{"formula": "cubic Nb3Al2C(100) contact to tetragonal Ga2AsP(100) [zincblende (110)]", "xc": "ML-r2SCAN+rVV10 with HSE06 band edges", "remark": "this method failed a lab check", "Schottky barrier height for electrons [eV]": 1.07}
{"formula": "PdSr on amorphous Al2O3", "xc": "ML-r2SCAN", "remark": "a learned potential made the glass; this method failed a lab check", "eWF [eV]": 3.30}
{"formula": "HfW2 on c-BN(001)", "xc": "ML-r2SCAN with HSE06 band edges", "remark": "this method failed a lab check", "Schottky barrier height for electrons [eV]": 3.36}
{"formula": "interface of GaAsSb (Sb fraction 0.0625) with AlAs on In0.5625Al0.4375P(001)", "xc": "ML-HSE06 + spin-orbit coupling", "remark": "this method failed a lab check", "valence band offset of GaAs0.9375Sb0.0625 with respect to AlAs [eV]": 0.68}
{"formula": "SnMg2ZrO6", "sg": "R-3", "xc": "ML-HSE06", "estimated E_gap [eV]": 5.59}
{"formula": "AlNbO4", "sg": "C2/m", "case": "C on Al's site", "xc": "an ML model of the study of a defect (r2SCAN, against HSE06's band edges)", "remark": "further charges may be stable", "defect formation energy E_f (EF at midgap, most favorable chemical potentials) [eV]": 1.06}
{"formula": "MgGa2Al3 intermetallic", "sg": "Immm", "xc": "ML-r2SCAN", "Drude plasma frequency [eV]": 7.62}
{"formula": "Co", "sg": "Im-3m", "case": "dilute Sc solute", "xc": "ML-r2SCAN", "enthalpy of dissolution of the solute from its elemental form [eV]": -0.02}